Machine-learning estimates for materials that may not exist (not calculations):

| Formula | Symmetry | Case | Theory | Remark | Result |
|---|---|---|---|---|---|
| Mo3 O1 | P21/m, No. 11 | - | ML-r²SCAN | - | intraband plasma frequency 4.91 eV |
| Cs4TeS5 | P21/m | (110) surface, from the bulk band edges | ML-HSE06 | - | ionization potential (IP) 4.12 eV |
| intermetallic MgNi2Ga2 | P-3m1, No. 164 | - | ML-r²SCAN | - | ρ(300 K) 7.8 μΩ-cm |
| SbO(SO4) | P-1 | (001) surface, from the bulk band edges | ML-r²SCAN | - | ionization potential (IP) 7.21 eV |
| lanthanum zinc germanide (La3Zn4Ge4) | Immm, No. 71 | - | ML-r²SCAN | - | shear modulus μ 51 GPa |
| monolayer α-In2Se3 (tetrahedral In down) on MoSi2(110) | - | - | ML-r2SCAN+rVV10 with HSE06 band edges | this method failed a lab check | barrier height ΦBn 0.15 eV |
| barium germanide (Ba2Ge) | Pnma, No. 62 | La replacing Ba (LaBa) | ML-HSE06 | further charges may be stable | (0/1+) thermodynamic transition level above the valence band edge 0.31 eV |
| strontium manganese iridium oxide (SrMnIrO6) | P312, No. 149 | (0001) slab, from the bulk band edges | ML-HSE06 | - | ionization potential (IP) 4.27 eV |
| As6 Ba3 La6 Mn1 S7 Sc2 | I-4m2, No. 119 | Ba self-interstitial (Ba_i) | ML-HSE06 | further charges may be stable | (1−/0) thermodynamic transition level above the valence band edge 1.33 eV |
| potassium yttrium scandium sulfide (K4Y3ScS8) | R-3c, No. 167 | - | ML-r2SCAN+rVV10 | - | direction-averaged phonon thermal conductivity of the isotopically pure crystal at room temperature from the Boltzmann transport equation with r2SCAN 3.3 W/m-K |
| scandium vanadium silver antimonide (ScVAg2Sb3) | R3m, No. 160 | - | ML-r²SCAN | - | bulk modulus K 71 GPa |
| aluminum silver oxide (Al3AgO6) | R3, No. 146 | - | ML-r2SCAN+U | - | E_f -2.48 eV atom⁻¹ |
| C1 La3 Te2 | C2/c, No. 15 | neutral missing Te atom (VTe), Te-rich growth conditions | ML-r²SCAN | - | ΔEf 4.17 eV |
| La5Ag9Ge6Pd3 | Fmm2 | (111) surface | ML-r²SCAN | - | E_surf 1.02 J m-2 |
| Ba1 O8 P2 Pt1 | P-1, No. 2 | - | ML-HSE06 | - | predicted band gap 3.27 eV |
| BaSi6/Si(111) | - | - | ML-r2SCAN with HSE06 band edges | this method failed a lab check | barrier height ΦBn 0.66 eV |